These calculated values have been blurred a little, so none is exact

Formula & Space group & Case & Method & Remark & Result \\
\hline
Si2N2O & Cmc21 & O vacancy paired with interstitial H & approximate HSE06 & - & transition level above valence band (-1/-2) 6.33 eV \\
diamond cubic Si & Fd-3m & Sn-on-Si substitution with a vacancy left by a missing Si atom as its nearest neighbour & approximate HSE06 & - & (0/-1) level measured from the valence band maximum 0.55 eV \\
baddeleyite-type HfO2 & - & F atom at an interstitial site beside Sc substituting for Hf & approximate HSE06 & Sc_Hf–F_i(0) can rearrange into a lower defect; the host may rearrange around Sc_Hf–F_i(0); the host may rearrange around Sc_Hf–F_i(-1); Sc_Hf–F_i can rearrange into a lower defect & position of the 0/-1 level above the VBM 1.44 eV \\
4H-SiC & - & V_C defect in the first coordination shell of the P_Si substitutional defect & approximate HSE06 & - & (+2/+1) level measured from the valence band maximum 1.3 eV \\